Estimates from a network trained on simulations for materials that may not exist:

crystal  space group  method  B0 [GPa]
orthorhombic intermetallic ZnNi₅  Cmmm, no. 65  ML-DFT-r2SCAN  200